Surrogate-model predictions

cubic ScAs(100) grown on marcasite-type CuSe2(001) was studied in ML-estimated r2SCAN+rVV10, where its W_sep equals 0.94 J/m².
rhombohedral AlF3(10-14) grown on cubic Li2AgSb(110) was studied in ML-estimated r2SCAN+rVV10, where its W_sep equals 1.03 J/m².